At the ML-r²SCAN with HSE06's shift level, amorphous Al70Ti30 oxide (remark: a learned potential made the glass; this method failed a lab check) shows a predicted Tauc gap of 4.3 eV.
According to ML-r²SCAN with HSE06's shift, a-InS$_{9}$ (remark: a learned potential made the glass; this method failed a lab check) has a predicted Tauc gap of 2.1 eV.
At the ML-r²SCAN with HSE06's shift level, a-GaGeTe (atomic ratio Ga:Ge:Te = 52:40:8) (remark: a learned potential made the glass; this method failed a lab check) shows a predicted Tauc gap of 0.6 eV.
According to ML-r²SCAN with HSE06's shift, a-Nb$_{25.6}$Zr$_{3.5}$O$_{70.9}$ (remark: a learned potential made the glass; this method failed a lab check) has a predicted Tauc gap of 4.2 eV.